Machine-learning estimates for possibly hypothetical materials

1. ZnLuPO (R-3m), 300 K: ML-r2SCAN meta-GGA phonon thermal conductivity parallel to c 4.6 W m-1 K-1
2. NiY6Pm4Ge2Se20 (P2_1), 300 K: ML-r2SCAN meta-GGA phonon thermal conductivity parallel to c 0.89 W m-1 K-1
3. In2HgAg2Te5 (Cm), 300 K: ML-r2SCAN meta-GGA phonon thermal conductivity parallel to c 0.54 W m-1 K-1
4. BaVO2(PO4) (Ama2), at 300 K: ML-r2SCAN meta-GGA phonon thermal conductivity parallel to c 1.64 W m-1 K-1